## Pr3Mg4Sn4 in Immm, (121) surface
ML-BEEF-vdW, on RPBE's structures results
BEEF-vdW adsorption energy of OOH: 1.59 eV

## Ti2ZnO(001) in Cmcm, #63
an ML model of the study of adsorption in HSE06 (starting from r2SCAN's structures) results
HSE06-calculated hydrogen adsorption energy ΔE_H: -0.87 eV

## Cr3Ga(001) in P4/mmm, #123
ML-RPBE results
E_ads of OH (RPBE): -0.61 eV

## iron diboride (FeB2) in Pnma, #62, (001) face
ML-RPBE results
RPBE ΔE_ads(*O): -0.58 eV

## Ca2CdZnS4(101) in I-42m, #121
ML-RPBE results
RPBE ΔE_ads(*S): 0.30 eV

## CuNiO3(01-12) in R-3, #148
ML-RPBE results
RPBE ΔE_ads(*Cl): 0.40 eV

## MnFeSi2 in Fm-3m, (331) surface
an ML model of the study of adsorption in HSE06+D4 (starting from r2SCAN's structures) results
E_ads(O) from HSE06+D4: -0.58 eV

## V3AuN(130) in Cmcm, #63
ML-RPBE results
RPBE ΔE_ads(*H): -0.74 eV

## BaCu6Rh2(001) in P4/mmm, #123
ML-RPBE results
RPBE ΔE_ads(*H): -0.10 eV

## In7Sb(110) in Fm-3m, #225
ML-DFT-r2SCAN results
r²SCAN ΔE_ads(O): 0.47 eV

## MgIr6Al5(001) in Immm, #71
ML-DFT-r2SCAN results
r²SCAN ΔE_ads(F): -0.98 eV

## HfNi4Sn in F-43m, (331) surface
ML-DFT-r2SCAN results
r²SCAN ΔE_ads(H): -0.88 eV

## Zr4Se(100) in C2/m, #12
ML-RPBE results
RPBE ΔE_ads(*H): -1.06 eV

## Sc2SiO(10-14) in R-3m, #166
ML-RPBE results
RPBE ΔE_ads(*O): -1.79 eV

## Pt12Cr6Ga(010) in Cm, #8
ML-RPBE results
RPBE ΔE_ads(*H): -0.44 eV

## Ru3Al3Sn2 in P-1, (010) surface
ML-RPBE results
RPBE ΔE_ads(*O): -0.38 eV